Estimated by a model fitted to DFT

{"compound": "sphalerite SeZn", "system": "Cu_Zn-Na_Zn", "method": "ML-DFT-HSE06", "binding energy (positive if they attract) (Cu_Zn(-1) + Na_Zn(-1) → Cu_Zn–Na_Zn(-2)) [eV]": -0.3}
{"compound": "HfO4Si", "space_group": "I4_1/amd, no. 141", "system": "Mg_Si-H_i", "method": "ML-estimated DFT-HSE06", "remark": "shallow levels aren't counted", "transition level above valence band (-1/-3) [eV]": 5.79}
{"compound": "hexagonal GeO2", "system": "Cd_Ge-Na_Ge", "method": "ML-estimated DFT-HSE06", "binding energy (positive if they attract) (Cd_Ge(-2) + Na_Ge(-2) → Cd_Ge–Na_Ge(-4)) [eV]": -1.38}
{"compound": "θ-Al2O3", "space_group": "C2/m, no. 12", "system": "diffusion of the C_Al-Va_Al complex, 2- charge state", "method": "ML-predicted DFT-r2SCAN", "migration barrier [eV]": 3.29}
{"compound": "c-Si", "system": "Au_Si-Zn_Si", "method": "ML-DFT-HSE06", "remark": "shallow levels aren't counted", "transition level above valence band (0/-1) [eV]": 0.38}
{"compound": "rhombohedral AlLaO3", "space_group": "R-3c, no. 167", "system": "Si_i diffusion, 2+ charge state", "method": "ML-estimated DFT-r2SCAN", "migration barrier [eV]": 1.64}
{"compound": "4H-CSi", "space_group": "P6_3mc, no. 186", "system": "diffusion of the H_C-Va_C complex, 1- charge state", "method": "ML-DFT-r2SCAN", "migration barrier [eV]": 3.38}
{"compound": "wurtzite GaN", "system": "pair made of an I substitutional on N and the vanadium interstitial", "method": "estimated DFT-HSE06", "remark": "shallow levels aren't counted", "transition level above valence band (+4/+3) [eV]": 1.35}